Estimates, from a fitted model

# ML-estimated thermal conductivity λ [W/(m K)]; ML-estimated bulk modulus B [GPa]
CsBiSeO (P4/nmm, tetragonal) 0.64 27
K7Cl3O2 1.5 21
NaY(MoO4)2 3.0 90
NiAs3 16 110
Ba9Ta4Sn3O13 2.5 79
NbPO (P21/c, monoclinic) 8 220
CuV0.56Sn1.44S4 1.1 63
Bi2Si2O7 2.3 72
BiP4Pb4N13 2.4 74
AlTe5 4.1 21
Er0.01Ho0.99VO4 7.6 140
BaGa2SnS6 0.9 38
CsZnF3 2.0 43
Ba2CaMnNb2O9 1.6 140
TiGaCo 8 150
MnHfS3 1.9 57